# Estimates from a network trained on simulations

ML-HSE06 + spin-orbit coupling gives GaN/MgxZn1−xO (x = 0.3125) on GaN(0001) (remark: this method failed a lab check) a barrier height for holes going from GaN to Mg0.3125Zn0.6875O of 0.2 eV.